{"compound": "Na3Zn2PdO6", "space_group": "P-4m2", "method": "ML-r2SCAN meta-GGA", "phonon free energy at 100 K [meV per atom]": 54}
{"compound": "Fe2MgB2", "space_group": "Cmmm", "method": "ML-r2SCAN meta-GGA", "phonon free energy at 100 K [meV per atom]": 72}